## Ni(001)/Si2N2O(010) stack
ML-r2SCAN+rVV10 results
remark: this method failed a lab check
interfacial cleavage energy: 2.62 J/m2